Estimates for ideal, clean interfaces

crystal & theory & remark & work of separation [J/m²] \\
\hline
CuAu(001)/RbAlF4(001) & surrogate r2SCAN+rVV10 & this method failed a lab check: work of separation & 0.19 \\
Hf2Si(001)/Cu(111) & surrogate r2SCAN+rVV10 & - & 3.72 \\
Ti3Ge(110)/ScPtSb(110) & surrogate r2SCAN+rVV10 & this method failed a lab check: work of separation & 2.27 \\
HoHg(110)/La2O2Te(103) & surrogate r2SCAN+rVV10 & this method failed a lab check: work of separation & 1.3 \\
P-3m1 Ta2C(10-10) on Pbca HfO2(010) & surrogate r2SCAN+rVV10 & this method failed a lab check: work of separation & 2.91 \\
CuZn(110) on top of NiSi2(111) & surrogate r2SCAN+rVV10 & this method has passed no lab check, and failed one on pairs that react & 2.46 \\
ScGe2(010)/Zr3Te(110) & surrogate r2SCAN+rVV10 & - & 4.29 \\
trigonal SiO2(10-10)/MgPdF6(01-12) & surrogate r2SCAN+rVV10 & - & 2.24 \\
Co2MnGa(100)/LaRh(001) & surrogate r2SCAN+rVV10 & - & 3.06 \\
CsH(100)/CsPbCl3(100) & surrogate r2SCAN+rVV10 & - & 0.4 \\
Nb(100)/V3Ge(110) & surrogate r2SCAN+rVV10 & - & 4.97 \\
LaGaO3(100)/BaSrTi2O6(100) [perovskite (110)] & surrogate r2SCAN+rVV10 & - & 2.76 \\